Surrogate-model predictions

When cubic ZrIr₃(111) on top of hexagonal Pt₂Ge(112̄1) is calculated with ML-estimated r²SCAN+rVV10, the work of separation per unit area is 4 J/m2.
We ran ML-estimated r²SCAN+rVV10 on body-centered cubic Mo(110) on top of trigonal BaMg₂P₂(0001) (remark: this method failed a lab check: work of separation) and found that its work of separation per unit area is 2.01 J/m2.
When orthorhombic CoGe₂(110) on top of rhombohedral Ca₂Pt₃O₈(0001) is calculated with ML-estimated r²SCAN+rVV10 (remark: this method failed a lab check: work of separation), the work of separation per unit area is 1.36 J/m2.
We ran ML-estimated r²SCAN+rVV10 on Pnma MgB4(101) on P63mc BeO(11-20) and found that its work of separation per unit area is 1.44 J/m2.